According to ML-r2SCAN, MnPt8Zn2 [C2/m] has a log moment slope with log volume of 0.44.
According to ML-r2SCAN, Li2CrInSe4 [I-42m] has a log moment slope with log volume of 0.24.